Surrogate-model predictions for real and hypothetical materials (not calculations)

We ran ML-r2SCAN+rVV10 on CaLuCuSeS2 [Cmcm] and found that its electron effective mass m* is 0.71 m_e.
When ScH2Br [R-3m] is calculated with ML-r2SCAN+rVV10, the electron effective mass m* is 1.03 m_e.
We ran ML-r2SCAN+rVV10 on C21H28Cl6O3 [P1] and found that its electron effective mass m* is 10.5 m_e.
When C14H12O4As [Cc] is calculated with ML-r2SCAN+rVV10, the electron effective mass m* is 7.2 m_e.
We ran ML-r2SCAN+rVV10 on C3H4N3ORbS3 [P-1] and found that its electron effective mass m* is 2.60 m_e.
We ran ML-r2SCAN+U on BiNiTaO6 [P4_2nm] and found that its electron effective mass m* is 0.59 m_e.
We ran ML-r²SCAN on Ba4RhNbO8 [Cmmm] and found that its electron effective mass m* is 0.67 m_e.
When AgCI4 [I-4] is calculated with ML-r2SCAN+U+rVV10, the electron effective mass m* is 1.46 m_e.
When Tl3UGe2Po6 [C2/m] is calculated with ML-r2SCAN+rVV10, the electron effective mass m* is 0.74 m_e.
We ran ML-r²SCAN on Ca2Mn4NbO10 [Fddd] and found that its electron effective mass m* is 1.59 m_e.
We ran ML-r2SCAN+rVV10 on Si2O2Br4 [C2/m] and found that its electron effective mass m* is 0.50 m_e.
We ran ML-r2SCAN+U on SrSc2O4 (strontium scandate) [Pmmn] and found that its electron effective mass m* is 0.92 m_e.